Estimates, from a fitted model

# ML-estimated forbidden gap [eV]
CdIn4As4O 0.47
Y0.96Bi0.04SeBO2 3.12
Zn3NiSb2Se3S4 1.26
KSb(SeO4)2 4.02
WS0.5Te1.5 0.68
Ba2OF2 6.14
MgZnSi2As4 1.86
AlSn2Te 0.75